These calculated values have been blurred a little, so none is exact

o-hafnium(IV) oxide (space group #29), tantalum-magnesium pair (Ta_{Hf}–Mg_{Hf}) by approximate HSE06 (remark: the host may rearrange around Mg_Hf–Ta_Hf(+2); a lower state of Mg_Hf–Ta_Hf(+2) may be missing; the host may rearrange around Mg_Hf(+1)) -> E_bind for Mg_{Hf}⁺¹ + Ta_{Hf}⁺¹ -> (Mg_{Hf}–Ta_{Hf})⁺² (isolated defects minus complex) 0.68 eV